Estimated by a model fitted to DFT

Formula, Symmetry, Case, Theory, Result
YF3, Pnma, "migration of interstitial Sb, orthorhombic, charge +1", surrogate r2SCAN, migration barrier 0.85 eV
bulk hexagonal BN, -, Ru atom at an interstitial site carrying total charge +3, ML-HSE06, migration energy 0.9 eV
Y2O3, -, "Sr_Y-V_Y pair [-4], bixbyite", ML-HSE06, diffusion barrier 2.61 eV
HfO2, -, "diffusing S interstitials with charge 0, monoclinic", ML-HSE06, kinetic barrier to long-range diffusion 1.86 eV
ZrO2, -, "diffusing Si interstitials in charge state +2, monoclinic", ML-estimated r2SCAN, long-range migration barrier 2.65 eV
GaP, -, "N interstitial carrying total charge -2, zinc-blende", ML-predicted HSE06, kinetic barrier to long-range diffusion 1.41 eV
hexagonal La2O3, -, Cl_O bound to a nearest-neighbour O vacancy [+3], estimated r2SCAN, long-range migration barrier 1.39 eV
BAs, -, "mobile interstitial Zr in charge state +4, zinc-blende", estimated r2SCAN, diffusion barrier 2.73 eV
CaF2, Fm-3m, "vacancy-mediated Br_F (V_F partner) in charge state +3, fluorite-type", ML-HSE06, migration energy 2.5 eV
WSe2, P63/mmc, "migration of interstitial beryllium, bulk 2H, charge +2", ML-HSE06, migration barrier 0.84 eV
TiO2, I41/amd, "In interstitial carrying total charge +1, anatase", ML-predicted r2SCAN, migration barrier 0.91 eV
zinc-blende ZnTe, -, Sn on interstitial sites with charge +2, estimated r2SCAN, hopping barrier for long-range diffusion 1.05 eV
diamond, -, Cr atom at an interstitial site with charge 0, ML-predicted r2SCAN, migration energy 2.65 eV
Al2O3, R-3c, "Se hopping via vacancies, corundum, on O's site, paired with a vacancy of O, charge +2", ML-predicted r2SCAN, long-range migration barrier 2.78 eV
AlN, P63mc, "B migration by the interstitial mechanism, wurtzite, charge +1", ML-estimated r2SCAN, kinetic barrier to long-range diffusion 1.25 eV
SnO2, -, "Br(i) [+3], rutile", ML-estimated r2SCAN, energy barrier for diffusion (excluding formation) 1.18 eV
SiC, F-43m, "O_int with charge -2, 3C", ML-predicted r2SCAN, long-range migration barrier 2.9 eV
silicon, -, Cl(i) in charge state -1, ML-estimated r2SCAN, migration enthalpy 1.2 eV
"zircon, ZrSiO4", -, "mobile interstitial C, q = +2", ML-predicted r2SCAN, migration barrier 1.6 eV
Rh, Fm-3m, "Pt on the Rh site paired with a Rh vacancy, fcc", ML-predicted r2SCAN, migration barrier 1.91 eV
ZnS, F-43m, "substitutional Cu on the Zn sublattice diffusing with a Zn vacancy in charge state -2, zinc-blende", ML-r2SCAN, migration barrier 1.29 eV
bcc Nb, -, N_Nb–V_Nb pair, ML-r2SCAN, migration energy 1.25 eV
Cu2O, -, "interstitially diffusing B in the +3 charge state, cuprite", ML-HSE06, diffusion barrier 0.92 eV
zinc-blende CdTe, -, "interstitial vanadium diffusion, charge state +2", surrogate DFT (r2SCAN), migration barrier 0.98 eV